Estimated by a model fitted to DFT

Formula; Symmetry; Case; Theory; Result
zinc-blende SiC; -; nitrogen at a silicon site next to a sulfur atom occupying a silicon site; ML-HSE06; charge-neutral pair binding energy 1.21 eV
zinc-blende BAs; -; extra Cu atom between lattice sites paired with Hf occupying one B site at nearest-neighbour distance; surrogate HSE06; binding energy (positive if they attract) (Hf_B(+1) + Cu_i(+1) → Hf_B–Cu_i(+2)) -0.12 eV
zinc-blende ZnSe; -; In_Zn substitutional defect in the first coordination shell of substitutional Ni on the Zn site; estimated HSE06; binding energy (positive if they attract) (between neutral defects) 0.96 eV
monoclinic HfO2; P21/c; C-on-Hf substitution next to Sn at a site normally held by Hf; ML-HSE06; complex binding energy, C_Hf(0) + Sn_Hf(0) → C_Hf–Sn_Hf(0) 0.41 eV
zinc-blende GaAs; -; beryllium on the gallium site paired with substitutional nickel on the gallium sublattice; ML-HSE06; binding energy (positive if they attract) (Be_Ga(-1) + Ni_Ga(0) + h⁺ → Be_Ga–Ni_Ga(0)) 0.09 eV
beta-Ga2O3; C2/m; substitutional Mo on the Ga site and an interstitial Na atom on neighbouring sites; surrogate HSE06; complex binding energy for total charge +2 -0.33 eV
α-quartz SiO2; -; complex of a Li interstitial and an O atom at an interstitial site; surrogate HSE06; binding energy (attraction positive) for Li_i(+1) + O_i(0) → Li_i–O_i(+1) 0.24 eV
zinc-blende InP; -; substitutional Sc on the In site adjacent to an interstitial Li atom; ML-predicted HSE06; complex binding energy, Sc_In(0) + Li_i(+1) → Sc_In–Li_i(+1) 0.02 eV
wurtzite GaN; -; interstitial Mn beside a Cl atom occupying a N site; estimated HSE06; binding energy (Fermi level at mid-gap) -0.84 eV
c-Si; -; complex of one H atom in an interstitial position and a single Fe interstitial at nearest-neighbour separation; ML-HSE06; E_B (neutral) 1.61 eV
alpha-Al2O3; R-3c; complex of Fe occupying one Al site and Ge on the Al sublattice at nearest-neighbour separation; ML-HSE06; binding energy (positive if they attract) (between neutral defects) 2.32 eV
bixbyite In2O3; -; single Be atom replacing In with one Co atom in an interstitial position as its nearest neighbour; ML-predicted HSE06; binding energy of the +1 complex 1.83 eV
wurtzite AlN; P63mc; C on N's site next to Ni on Al's site; ML-estimated HSE06; stabilization energy of the pair in C_N(+1) + Ni_Al(+1) → C_N–Ni_Al(+2) 2.33 eV
zircon, ZrSiO4; -; substitutional Sr on the Zr site next to a vacant Zr site; ML-HSE06; neutral complex dissociation energy 0.46 eV
HfZrO4; Pc; Fe on Zr's site next to a vacancy of Zr, an ordered alloy; estimated HSE06; binding energy with pair and constituents neutral 0.51 eV
monoclinic ZrO2; -; nearest-neighbor pair of substitutional Li on the Zr sublattice and As on the O site; ML-predicted HSE06; binding energy in the neutral charge state 6.19 eV
zircon-type HfSiO4; -; complex of a vacancy on the Si sublattice and Cu on the Si sublattice at nearest-neighbour separation; ML-estimated HSE06; defect-pair binding energy for Cu_Si(-2) + v_Si(-4) → Cu_Si–v_Si(-6) -1.57 eV
tungstenite (tungsten disulphide); P6_3/mmc; vanadium interstitial neighboring substitutional Nb on the W site; ML-predicted HSE06 hybrid DFT; association energy (positive = bound) for neutral pair from neutral constituents 1.92 eV
zinc-blende GaP; F-43m; complex of zirconium replacing a gallium atom and a Cl_i interstitial; ML-HSE06; binding energy (positive if they attract) (Zr_Ga(+1) + Cl_i(0) → Zr_Ga–Cl_i(+1)) 0.52 eV
cubic diamond (C); -; Mn interstitial as a nearest neighbour of the Be interstitial; ML-predicted HSE06; stabilization energy of the pair in Be_i(+1) + Mn_i(+2) → Be_i–Mn_i(+3) -0.95 eV
cuprite Cu2O; -; single Fe atom replacing Cu and a single F atom replacing O on neighbouring sites; ML-estimated HSE06; energy gain upon F_O(-1) + Fe_Cu(+1) → F_O–Fe_Cu(0) 1 eV
rutile SnO2; -; complex of indium replacing a tin atom and magnesium at a tin site; estimated HSE06; binding energy (positive if they attract) (In_Sn(0) + Mg_Sn(+1) → In_Sn–Mg_Sn(+1)) 0.95 eV
wurtzite ZnO; -; extra Li atom between lattice sites and the In_Zn substitutional defect side by side; estimated HSE06; energy gain upon In_Zn(+1) + Li_i(+1) → In_Zn–Li_i(+2) -0.49 eV
2H-MoS2; P63/mmc; first-neighbour pair formed by Re occupying one Mo site and the W_Mo substitutional defect; ML-HSE06; binding energy, neutral complex from neutral partners -0.17 eV